Surrogate-model predictions

Compound & Method & Remark & Work of separation [J/m²] \\
\hline
orthorhombic Bi$_{2}$S$_{3}$(100) with a L10 MnPt(110) overlayer & ML-predicted r2SCAN+rVV10 & this method failed a lab check: work of separation & 1.4 \\
orthorhombic P$_{2}$O$_{5}$(100) with a cubic ZrC(100) overlayer & ML-predicted r2SCAN+rVV10 & this method failed a lab check: work of separation & 0.4 \\
cubic NiAl(110) with a tetragonal CrO$_{2}$(110) overlayer & ML-predicted r2SCAN+rVV10 & - & 2.2 \\
trigonal Co$_{2}$AlSi$_{2}$(11-20) with an orthorhombic Nb$_{2}$B$_{3}$(010) overlayer & ML-predicted r2SCAN+rVV10 & - & 4 \\
tetragonal ZnSiAs$_{2}$(100) with an orthorhombic LaYO$_{3}$(110) overlayer & ML-predicted r2SCAN+rVV10 & - & 1 \\
Na(110) on Sc-ended ScB2(11−21) (aluminium diboride structure) & ML-predicted r2SCAN+rVV10 & this method has passed no lab check, and failed one on pairs that react & 0.8 \\
hexagonal TaS$_{2}$(0001) with a tetragonal NbPd$_{3}$(112) overlayer & ML-predicted r2SCAN+rVV10 & - & 2 \\
CoAl(110) deposited on Mo$_{2}$N(100) & ML-predicted r2SCAN+rVV10 & this method has passed no lab check, and failed one on pairs that react & 3.5 \\
Ca(111) deposited on Ni$_{2}$Si(210) & ML-predicted r2SCAN+rVV10 & this method has passed no lab check, and failed one on pairs that react & 2.4 \\
Cmcm ScSi(010) on R-3 CaSnO3(10-14) & ML-predicted r2SCAN+rVV10 & this method failed a lab check: work of separation & 2.2 \\
orthorhombic OsP$_{2}$(010) with an orthorhombic Pd$_{3}$Te$_{2}$(110) overlayer & ML-predicted r2SCAN+rVV10 & this method failed a lab check: work of separation & 2.1 \\
I41/amd ScVO4(100) on P-3m1 CaMg2N2(0001) & ML-predicted r2SCAN+rVV10 & - & 0.9 \\
cubic CdF$_{2}$(111) with a hexagonal NbN(10-11) overlayer & ML-predicted r2SCAN+rVV10 & this method failed a lab check: work of separation & 2.3 \\
rhombohedral Ti$_{8}$C$_{5}$(0001) with a hexagonal Dy(0001) overlayer & ML-predicted r2SCAN+rVV10 & - & 3.5 \\
cubic PbS(110) with a rutile RuO$_{2}$(110) overlayer & ML-predicted r2SCAN+rVV10 & this method failed a lab check: work of separation & 0.9 \\
hexagonal Sm(0001) with a hexagonal TaB$_{2}$(0001) overlayer & ML-predicted r2SCAN+rVV10 & - & 3.8 \\